tetragonal stannous iodide (space group I-42m) by ML-r2SCAN+rVV10 shifted to the HSE06 gap → refractive index in the long-wavelength limit 2.6
monoclinic Bi3FO14S5 (space group P2_1) by ML-r2SCAN shifted to the HSE06 gap + SOC → refractive index in the long-wavelength limit 1.9
tetragonal ordered RbIn0.5Ga0.5O2 (space group I-4) by ML-r2SCAN shifted to the HSE06 gap → refractive index in the long-wavelength limit 1.7
tetragonal FH5Rb2Si (space group I4mm) by ML-r2SCAN shifted to the HSE06 gap → refractive index in the long-wavelength limit 1.6
Hf2MnCo2Ni2GeS9 (space group P-42m) by ML-r2SCAN+rVV10 shifted to the HSE06 gap → refractive index in the long-wavelength limit 3.1
monoclinic Ca3NpO6 (space group P2_1/c) by ML-r2SCAN shifted to the HSE06 gap → refractive index in the long-wavelength limit 1.9
Sn2YPaN4 (space group P2/m) by ML-r2SCAN shifted to the HSE06 gap → refractive index in the long-wavelength limit 3.1
orthorhombic BaMg3O4 (space group Pmmm) by ML-r2SCAN shifted to the HSE06 gap → refractive index in the long-wavelength limit 1.8
monoclinic KNbS6 (space group Cc) by ML-r2SCAN shifted to the HSE06 gap → refractive index in the long-wavelength limit 2.4
tetragonal Cd2CuGaTe4 (space group I-4) by ML-r2SCAN shifted to the HSE06 gap → refractive index in the long-wavelength limit 2.9
tetragonal Ce2NiRaSe5 (space group I4/mcm) by ML-r2SCAN shifted to the HSE06 gap → refractive index in the long-wavelength limit 2.8
monoclinic ClF3Nb (space group C2/m) by ML-r2SCAN+rVV10 shifted to the HSE06 gap → refractive index in the long-wavelength limit 1.9
trigonal Na2O8PuV2 (space group P-3) by ML-r2SCAN shifted to the HSE06 gap → refractive index in the long-wavelength limit 1.9
rhombohedral Br8HgK3Tl3 (space group R-3m) by ML-r2SCAN+rVV10 shifted to the HSE06 gap → refractive index in the long-wavelength limit 1.9
Sr2TiO3(TeO3) (space group R3) by ML-r2SCAN shifted to the HSE06 gap → refractive index in the long-wavelength limit 2.1
rhombohedral lanthanum sesquioxide (space group R-3c) by ML-r2SCAN+U shifted to the HSE06 gap → refractive index in the long-wavelength limit 2.0
orthorhombic scandium oxide chloride (space group Pmmn) by ML-r2SCAN+rVV10 shifted to the HSE06 gap → refractive index in the long-wavelength limit 1.8
K3Ag3W2O6F6 (space group R-3) by ML-r2SCAN shifted to the HSE06 gap → refractive index in the long-wavelength limit 1.8
orthorhombic CaCoK3O7Pd (space group Pna2_1) by ML-r2SCAN shifted to the HSE06 gap → refractive index in the long-wavelength limit 2.1
triclinic NO5ScY2Zr (space group P1) by ML-r2SCAN shifted to the HSE06 gap → refractive index in the long-wavelength limit 2.1
Ni7Ga2O10 (space group P-1) by ML-r2SCAN+U shifted to the HSE06 gap → refractive index in the long-wavelength limit 2.1
triclinic As6Ca2O11 (space group P1) by ML-r2SCAN shifted to the HSE06 gap → refractive index in the long-wavelength limit 1.9
CuFeF5 (space group C2/c) by ML-r2SCAN shifted to the HSE06 gap → refractive index in the long-wavelength limit 1.56
orthorhombic Hf7Lu3Mg4N19Zr3 (space group Cmcm) by ML-r2SCAN shifted to the HSE06 gap → refractive index in the long-wavelength limit 2.8